Values estimated by a neural network for known or invented materials (not simulated directly).

| Crystal | Method | Remark | Static relative permittivity εr |
|---|---|---|---|
| amorphous Hf54Co30Ta16 oxide | ML-DFT-r2SCAN | a learned potential made the glass | 18.2 |
| amorphous Si66Ca22Ir12 oxide | ML-DFT-r2SCAN | a learned potential made the glass | 6.64 |
| non-crystalline Hf-Te-O (cation ratio Hf:Te = 97:3) | ML-DFT-r2SCAN | a learned potential made the glass | 19.3 |
| amorphous Ni oxynitride with 39% N | ML-DFT-r2SCAN | a learned potential made the glass | 14.8 |
| non-crystalline ITZO (Zn:In:Sn = 68:21:11) | ML-DFT-r2SCAN | a learned potential made the glass | 14.1 |
| non-crystalline hafnium tantalum silicon oxide (Ta/(Hf+Ta+Si) = 0.29, Si/(Hf+Ta+Si) = 0.1) | ML-DFT-r2SCAN | a learned potential made the glass | 16.6 |
| non-crystalline SiLaON (28.2 at.% Si, 13.3 at.% La, 22.8 at.% O and 35.7 at.% N) | ML-DFT-r2SCAN | a learned potential made the glass | 14.5 |
| non-crystalline SiB0.094N0.082 (mass density 2.483 g cm⁻³) | ML-DFT-r2SCAN | a learned potential made the glass | 18.9 |
| non-crystalline germanium hafnium tantalum oxide (Ge/(Ge+Hf+Ta) = 0.38, Ta/(Ge+Hf+Ta) = 0.23) | ML-DFT-r2SCAN | a learned potential made the glass | 12.7 |
| non-crystalline YZrHfON (21.9 at.% Y, 11.6 at.% Zr, 6.4 at.% Hf, 42.7 at.% O and 17.4 at.% N) | ML-DFT-r2SCAN | a learned potential made the glass | 22.4 |
| non-crystalline SiAlYON (17 at.% Si, 15.8 at.% Al, 5.8 at.% Y, 51.6 at.% O and 9.8 at.% N) | ML-DFT-r2SCAN | a learned potential made the glass | 8.5 |
| amorphous Ag11Ge14Si12S63 | ML-DFT-r2SCAN | a learned potential made the glass | 8.4 |
| non-crystalline Te-In-Se-P (30 at.% In, 19 at.% Se and 15 at.% P, balance Te) | ML-DFT-r2SCAN | a learned potential made the glass | 20.7 |
| non-crystalline lanthanum aluminum germanium boron oxide (Al/(La+Al+Ge+B) = 0.26, Ge/(La+Al+Ge+B) = 0.11, B/(La+Al+Ge+B) = 0.08) | ML-DFT-r2SCAN | a learned potential made the glass | 17.5 |
| amorphous Sn50Si30Sb15Ga5 oxide | ML-DFT-r2SCAN | a learned potential made the glass | 10.5 |
| non-crystalline germanium tantalum oxide (Ta/(Ge+Ta) = 0.35) | ML-DFT-r2SCAN | a learned potential made the glass | 9.6 |